Output of a DFT surrogate (not first-principles results):

## PdCr2O6 in Pnnm
ML-r2SCAN+U results
plasma frequency: 0.7 eV

## Ga2CaLa in Pnma
ML-r2SCAN meta-GGA results
plasma frequency: 1.8 eV

## In4IrCa in Pmma
ML-r2SCAN meta-GGA results
plasma frequency: 3.5 eV

## Zn2Cu2Mg2Sr in Pmma
ML-r2SCAN meta-GGA results
plasma frequency: 5.2 eV

## PdSmP in P63/mmc
ML-r2SCAN meta-GGA results
plasma frequency: 2.7 eV

## RuMoTa8C8 in I4/m
ML-r2SCAN meta-GGA results
plasma frequency: 3.7 eV

## Sc2B2Se in Pm
ML-r2SCAN meta-GGA results
plasma frequency: 2.7 eV

## Y6CoCl2 in Imm2
ML-r2SCAN meta-GGA results
plasma frequency: 1.4 eV

## Y3Zr9Ti4Ni6Rh2 in R-3m
ML-r2SCAN meta-GGA results
plasma frequency: 2.0 eV

## Zn7Au2Pd2 in C2/m
ML-r2SCAN meta-GGA results
plasma frequency: 6.4 eV

## La3Rb3As3P2 in Fddd
an ML model of the bands' velocities (r2SCAN, with PBEsol's spin-orbit correction) results
plasma energy in r2SCAN: 1.1 eV

## YZr5Ru4 in P4/mmm
ML-r2SCAN meta-GGA results
plasma frequency: 3.0 eV